Machine-learning estimates, not calculations

With ML-estimated r²SCAN+rVV10, we obtain for Rh (001) bonded to Ti-terminated 211 MAX-type Ti₂GaC (0001) (remark: this method has passed no lab check, and failed one on pairs that react) a separation work of 6.4 J/m².